- Bi2S3 (#60), S interstitial, growth conditions giving the lowest defect formation energy: ML-r2SCAN with HSE06 band edges (remark: further charges may be stable) E_form (EF at midgap) 0.91 eV
- Mg2La/CdTe (001) Schottky junction: ML-r2SCAN with HSE06 band edges (remark: this method failed a lab check) electron injection barrier -0.08 eV